At the ML-r2SCAN level, Mg2PdCd2 (#139) (remark: probably metallic, and in good metals electrons carry most of the heat) shows a minimum lattice thermal conductivity of 0.63 W/(m K).
At the ML-r2SCAN level, Co8AgTe8 (Fm-3m) (remark: probably metallic, and in good metals electrons carry most of the heat) shows a minimum lattice thermal conductivity of 0.67 W/(m K).
At the ML-r2SCAN level, Sr2AlZn5Cr2In (P3m1) (remark: probably metallic, and in good metals electrons carry most of the heat) shows a minimum lattice thermal conductivity of 0.66 W/(m K).
At the ML-r2SCAN level, In6Co2O3N (#12) (remark: probably metallic, and in good metals electrons carry most of the heat) shows a minimum lattice thermal conductivity of 0.77 W/(m K).
According to ML-r2SCAN, Co2Ag2Zn3 (C2/m) (remark: probably metallic, and in good metals electrons carry most of the heat) has a minimum lattice thermal conductivity of 0.81 W/(m K).
At the ML-r2SCAN level, Sc2Fe2Zn (#2) (remark: probably metallic, and in good metals electrons carry most of the heat) shows a minimum lattice thermal conductivity of 0.9 W/(m K).
At the ML-r2SCAN level, Ba2AgZr6 (P-3m1) (remark: probably metallic, and in good metals electrons carry most of the heat) shows a minimum lattice thermal conductivity of 0.44 W/(m K).
According to ML-r2SCAN, Pd5Ge7 (#107) (remark: probably metallic, and in good metals electrons carry most of the heat) has a minimum lattice thermal conductivity of 0.70 W/(m K).
At the ML-r2SCAN+rVV10 level, La4Bi6Pd20Se35 (#99) (remark: probably metallic, and in good metals electrons carry most of the heat) shows a minimum lattice thermal conductivity of 0.50 W/(m K).
At the ML-r2SCAN level, CrMn2Rh9 (#31) (remark: probably metallic, and in good metals electrons carry most of the heat) shows a minimum lattice thermal conductivity of 1.2 W/(m K).
According to ML-r2SCAN+rVV10, ScYSbTe (#160) (remark: probably metallic, and in good metals electrons carry most of the heat) has a minimum lattice thermal conductivity of 0.58 W/(m K).
According to ML-r2SCAN, Tb2O(TeO3)2 (#138) has a minimum lattice thermal conductivity of 0.9 W/(m K).
According to ML-r2SCAN, Sc3Ni7Ga2 (#166) (remark: probably metallic, and in good metals electrons carry most of the heat) has a minimum lattice thermal conductivity of 1.2 W/(m K).
According to ML-r2SCAN, UCoB4 (#55) (remark: probably metallic, and in good metals electrons carry most of the heat) has a minimum lattice thermal conductivity of 1.9 W/(m K).
According to ML-r2SCAN, Hf9Al9Zn4Cu2Pd3 (#107) (remark: probably metallic, and in good metals electrons carry most of the heat) has a minimum lattice thermal conductivity of 0.9 W/(m K).
According to ML-r2SCAN, La3Dy4Hf6Nb3C2N6 (#123) (remark: probably metallic, and in good metals electrons carry most of the heat) has a minimum lattice thermal conductivity of 0.9 W/(m K).
At the ML-r2SCAN level, GdGaAl22Ge6O48 (#1) shows a minimum lattice thermal conductivity of 2.3 W/(m K).
At the ML-r2SCAN level, Sc3NbB6 (#38) (remark: probably metallic, and in good metals electrons carry most of the heat) shows a minimum lattice thermal conductivity of 2.5 W/(m K).
At the ML-r2SCAN+U level, BaVFeF9 (#83) shows a minimum lattice thermal conductivity of 0.9 W/(m K).
At the ML-r2SCAN level, Sc4Nb3Ge3B2 (#220) (remark: probably metallic, and in good metals electrons carry most of the heat) shows a minimum lattice thermal conductivity of 1.1 W/(m K).
At the ML-r2SCAN level, V2ZnB2 (#71) (remark: probably metallic, and in good metals electrons carry most of the heat) shows a minimum lattice thermal conductivity of 2.3 W/(m K).
According to ML-r2SCAN, CaGaGe6P9 (#10) has a minimum lattice thermal conductivity of 0.79 W/(m K).
According to ML-r2SCAN, CoOsIr2 (#123) (remark: probably metallic, and in good metals electrons carry most of the heat) has a minimum lattice thermal conductivity of 1.2 W/(m K).
At the ML-r2SCAN level, Ho5Se7 (#187) (remark: probably metallic, and in good metals electrons carry most of the heat) shows a minimum lattice thermal conductivity of 0.53 W/(m K).
According to ML-r2SCAN, Ru2Ge3P (#6) (remark: probably metallic, and in good metals electrons carry most of the heat) has a minimum lattice thermal conductivity of 1.2 W/(m K).
According to ML-r2SCAN, Ba2Pd3AlGe4 (P-4m2) (remark: probably metallic, and in good metals electrons carry most of the heat) has a minimum lattice thermal conductivity of 0.61 W/(m K).
At the ML-r2SCAN level, Sc4CoAu3 (#123) (remark: probably metallic, and in good metals electrons carry most of the heat) shows a minimum lattice thermal conductivity of 0.69 W/(m K).
According to ML-r2SCAN, Zr7Co4Si10Rh7 (#166) (remark: probably metallic, and in good metals electrons carry most of the heat) has a minimum lattice thermal conductivity of 1.3 W/(m K).
According to ML-r2SCAN, La2Ir4RhAs3 (#115) (remark: probably metallic, and in good metals electrons carry most of the heat) has a minimum lattice thermal conductivity of 0.73 W/(m K).
At the ML-r2SCAN level, Cu4Ni3 (P6/mmm) (remark: probably metallic, and in good metals electrons carry most of the heat) shows a minimum lattice thermal conductivity of 1.2 W/(m K).
According to ML-r2SCAN, La4In5Ag (C2/m) (remark: probably metallic, and in good metals electrons carry most of the heat) has a minimum lattice thermal conductivity of 0.43 W/(m K).
At the ML-r2SCAN level, Ba2Ga3Sn (Fmmm) (remark: probably metallic, and in good metals electrons carry most of the heat) shows a minimum lattice thermal conductivity of 0.51 W/(m K).